Task: estimate the ML-r²SCAN+rVV10 result for two-layer CaBi$_{2}$O$_{4}$ (remark: this method failed a lab check).
Answer: ideal work of separation 0.36 J m-2

Q: What does ML-r²SCAN+rVV10 give for two-layer CdCl$_{2}$ (remark: this method failed a lab check)?
A: The ideal work of separation is 0.18 J m-2.

Task: estimate the ML-r²SCAN+rVV10 result for bilayer LiNbI6 (remark: this method failed a lab check).
Answer: ideal work of separation 0.23 J m-2

Q: What does ML-r²SCAN+rVV10 give for bilayer TaIrSe4 (remark: this method failed a lab check)?
A: The ideal work of separation is 0.34 J m-2.

Task: estimate the ML-r²SCAN+rVV10 result for two-layer Mg$_{2}$Al$_{2}$S$_{5}$ (remark: this method failed a lab check).
Answer: ideal work of separation 0.25 J m-2

Q: What does ML-r²SCAN+rVV10 give for bilayer Fe(OH)2 (remark: this method failed a lab check)?
A: The ideal work of separation is 0.59 J m-2.

Task: estimate the ML-r²SCAN+rVV10 result for two-layer GeY$_{2}$Se$_{4}$ (remark: this method failed a lab check).
Answer: ideal work of separation 0.29 J m-2

Q: What does ML-r²SCAN+rVV10 give for bilayer Ga2Te5 (remark: this method failed a lab check)?
A: The ideal work of separation is 0.28 J m-2.

Q: What does ML-r²SCAN+rVV10 give for two-layer Fe$_{4}$Te$_{3}$Se$_{3}$ (remark: this method failed a lab check)?
A: The ideal work of separation is 0.35 J m-2.

Task: estimate the ML-r²SCAN+rVV10 result for two-layer HfSbCl (remark: this method failed a lab check).
Answer: ideal work of separation 0.30 J m-2

Task: estimate the ML-r²SCAN+rVV10 result for two-layer SBi (remark: this method failed a lab check).
Answer: ideal work of separation 0.39 J m-2

Task: estimate the ML-r²SCAN+rVV10 result for two-layer YOCl (remark: this method failed a lab check).
Answer: ideal work of separation 0.27 J m-2

Q: What does ML-r²SCAN+rVV10 give for bilayer ThNCl (remark: this method failed a lab check)?
A: The ideal work of separation is 0.42 J m-2.

Task: estimate the ML-r²SCAN+rVV10 result for two-layer SnSe (remark: this method failed a lab check).
Answer: ideal work of separation 0.49 J m-2

Task: estimate the ML-r²SCAN+rVV10 result for two-layer CrPS$_{3}$ (remark: this method failed a lab check).
Answer: ideal work of separation 0.27 J m-2

Task: estimate the ML-r²SCAN+rVV10 result for two-layer CaMnF$_{4}$ (remark: this method failed a lab check).
Answer: ideal work of separation 0.35 J m-2